Values estimated by a neural network for known or invented materials

Calculations on BaNiF₆(101̄0) (R3̄m)/CdS(110) (F4̄3m) with ML-r2SCAN+rVV10 (remark: this method failed a lab check) yield an ideal work of separation (W_sep) of 0.51 J/m^2.

Calculations on monoclinic KCr₂Te₄ (C2/m) with ML-DFT-HSE06 yield an estimated band gap E_g of 0.00 eV.